Values estimated by a neural network for real and hypothetical materials (not calculations)

crystal  symmetry  theory  electron-phonon resistivity at 300 K [μΩ·cm]
ThCu2Si2  #139  ML-DFT-r2SCAN  21.7